Output of a DFT surrogate for known or invented materials (not first-principles results):

When substitutional tantalum on the bismuth site in monoclinic Ba2BiSbO6 (in the growth limit that most favours this defect) is calculated with ML-r2SCAN with HSE06 band edges (remark: further charges may be stable), the formation energy with Fermi level in mid gap is 0.85 eV.